Task: estimate the ML-r2SCAN with HSE06 band edges result for Pt_{Sn} in Tb3CuSnS7 (space group P63) (remark: further charges may be stable; 4f levels left out).
Answer: acceptor level (0/−) above E_v 1.20 eV

Q: What does ML-DFT-HSE06 give for Fe on Ga's site in Ga2O3 (space group C2/m) (remark: further charges may be stable)?
A: The acceptor level (0/−) above E_v is 3.65 eV.

Q: What does ML-DFT-HSE06 give for Mg_{Er} in NaErO2 (space group C2/c) (remark: further charges may be stable; 4f levels left out)?
A: The acceptor level (0/−) above E_v is 0.72 eV.

Task: estimate the ML-r2SCAN+rVV10 with HSE06 band edges result for C on Sb's site in GaAlSb2 (space group P-4m2) (remark: further charges may be stable).
Answer: acceptor level (0/−) above E_v 0.02 eV

Q: What does ML-DD-RSH-CAM give for Te_{Cl} in BeGaCl4 (space group Pm) (remark: further charges may be stable)?
A: The acceptor level (0/−) above E_v is 3.82 eV.

Q: What does ML-DFT-HSE06 give for Na on H's site in SrCl2·H2O (space group Pnma) (remark: further charges may be stable)?
A: The acceptor level (0/−) above E_v is 3.77 eV.

Task: estimate the ML-DFT-HSE06 result for F_{N} in Mg2GaPN4 (space group Pmn21) (remark: further charges may be stable).
Answer: acceptor level (0/−) above E_v 3.65 eV

Task: estimate the ML-r2SCAN with HSE06 band edges result for Sn vacancy in Sn3TiO8 (space group P-1) (remark: further charges may be stable).
Answer: acceptor level (0/−) above E_v 1.63 eV

Task: estimate the ML-DFT-HSE06 result for Te_{Cl} in matlockite-type neodymium oxide chloride (remark: further charges may be stable; 4f levels left out).
Answer: acceptor level (0/−) above E_v 2.46 eV

Task: estimate the ML-r2SCAN with HSE06 band edges result for N_{O} in double perovskite calcium magnesium tungstate (remark: further charges may be stable).
Answer: acceptor level (0/−) above E_v 2.00 eV

Q: What does ML-DFT-HSE06 give for Mg_{Al} in GaAlF6 (space group R-3) (remark: further charges may be stable)?
A: The acceptor level (0/−) above E_v is 1.49 eV.

Q: What does ML-r2SCAN with HSE06 band edges give for Al on Zr's site in Zr2WO4(PO4)2 (space group Pbcn) (remark: further charges may be stable)?
A: The acceptor level (0/−) above E_v is 1.73 eV.

Q: What does ML-r2SCAN with HSE06 band edges give for Li_{Sr} in Sr2Mg12Zn3In2Se5O15 (space group P-1) (remark: further charges may be stable)?
A: The acceptor level (0/−) above E_v is 0.53 eV.

Task: estimate the ML-r2SCAN+rVV10 with HSE06 band edges result for Se on Zn's site in BeZn3Se4 (space group P-43m) (remark: further charges may be stable).
Answer: acceptor level (0/−) above E_v 1.97 eV

Q: What does ML-r2SCAN with HSE06 band edges give for Li on Zn's site in Li2Zn3F8 (space group C2/m) (remark: further charges may be stable)?
A: The acceptor level (0/−) above E_v is 2.10 eV.

Q: What does ML-r2SCAN with HSE06 band edges give for V on Ga's site in Na2Ga8Si3Te7 (space group C2/m) (remark: further charges may be stable)?
A: The acceptor level (0/−) above E_v is 0.72 eV.